Estimates, from a fitted model

For each compound: ML-estimated bulk modulus [GPa]; ML-estimated thermal conductivity k [W/(m K)]
FeNi₂H₆ (Fm3̄m) | 130 20
CaGe2S2N2 | 67 4.5
Ba₂Co₃As₂O₂ | 76 3.6
Mg₃Sb₁.₁₉₄In₀.₂₉₈₅Bi₀.₄₉₇₅Te₀.₀₁ | 42.8 1.2
ZrS4 (C2/c) | 27.8 4.4
Ti₀.₄₄V₀.₅₆ | 131 13
K₂CrHF₇ | 24.5 1.4
Gd₃Bi₃O₁₁ | 136 2.4